# Learned estimates of DFT results (not first-principles results)

[ML-DFT (r2SCAN)] Ba3InZrGe2 in Imm2, orthorhombic: r.m.s. Fermi speed = 2.87 ×10⁵ m/s
[ML-DFT (r2SCAN)] Zn8IrAg2 in C2/m, monoclinic: r.m.s. Fermi speed = 8.8 ×10⁵ m/s
[ML-DFT (r2SCAN)] Ba3Rh4Ge4 in I-43m, cubic: r.m.s. Fermi speed = 3.00 ×10⁵ m/s
[ML-DFT (r2SCAN)] Ga2SbN in I41/amd, tetragonal: r.m.s. Fermi speed = 5.70 ×10⁵ m/s
[ML-DFT (r2SCAN)] FeCoCa in I4mm, tetragonal: r.m.s. Fermi speed = 4.47 ×10⁵ m/s
[ML-DFT (r2SCAN)] Y9InAs12Ir2 in Pca21, orthorhombic: r.m.s. Fermi speed = 4.58 ×10⁵ m/s
[ML-r²SCAN+rVV10] BaSr3GdP3 in P63/mcm, hexagonal: r.m.s. Fermi speed = 2.66 ×10⁵ m/s
[ML-DFT (r2SCAN)] Mg7Rh in P-6m2: r.m.s. Fermi speed = 7.13 ×10⁵ m/s
[ML-DFT (r2SCAN)] Cr3AlC in Pm-3m, cubic: r.m.s. Fermi speed = 3.12 ×10⁵ m/s
[ML-DFT (r2SCAN)] Y4Cu in F-43m, cubic: r.m.s. Fermi speed = 1.49 ×10⁵ m/s
[ML-DFT (r2SCAN)] NdCr4C4 in P-4m2, tetragonal: r.m.s. Fermi speed = 1.93 ×10⁵ m/s
[ML-DFT (r2SCAN)] Cu2AgSiSe4 in P-6m2, hexagonal: r.m.s. Fermi speed = 2.54 ×10⁵ m/s
[ML-DFT (r2SCAN)] ZrAl10CoRu in Cmcm, orthorhombic: r.m.s. Fermi speed = 4.44 ×10⁵ m/s
[ML-DFT (r2SCAN)] Ca2SbN in P4mm, tetragonal: r.m.s. Fermi speed = 8.8 ×10⁵ m/s
[ML-DFT (r2SCAN)] Cs2Rb3IrO6 in C2/m, monoclinic: r.m.s. Fermi speed = 0.83 ×10⁵ m/s
[ML-DFT (r2SCAN)] Fe2Te in I4/mcm, tetragonal: r.m.s. Fermi speed = 3.54 ×10⁵ m/s
[ML-DFT (r2SCAN)] HfCrNi2 in Fm-3m, cubic: r.m.s. Fermi speed = 3.83 ×10⁵ m/s
[ML-r²SCAN+rVV10] Ag2PbInCl8 in P2/m: r.m.s. Fermi speed = 1.85 ×10⁵ m/s
[ML-DFT (r2SCAN)] La4CoAg3 in P4/mmm, tetragonal: r.m.s. Fermi speed = 4.13 ×10⁵ m/s
[ML-DFT (r2SCAN)] La2PdAgAl4 in Amm2, orthorhombic: r.m.s. Fermi speed = 4.20 ×10⁵ m/s
[ML-DFT (r2SCAN)] Ru6Al5Sb in Immm: r.m.s. Fermi speed = 5.38 ×10⁵ m/s
[ML-DFT (r2SCAN)] Sc3FeCo15CuNi4 in P-4m2: r.m.s. Fermi speed = 2.95 ×10⁵ m/s
[ML-DFT (r2SCAN)] KPuNi4Sb3 in Cmmm: r.m.s. Fermi speed = 2.72 ×10⁵ m/s
[ML-r²SCAN+rVV10] Ra3La3SnSb6S2 in P63/mmc: r.m.s. Fermi speed = 4.35 ×10⁵ m/s